Within ML-DFT-r2SCAN, a largely disordered Ca3Mo gate on HfO2, interfacial oxygen 2 nm⁻² (remark: a learned potential made the glass; this method failed a lab check) is found to have a gate electrode EWF of 3.35 eV. Within ML-DFT-r2SCAN, CaMn2Sn3IrPd10 [Pm] is found to have a shear modulus G of 42.5 GPa.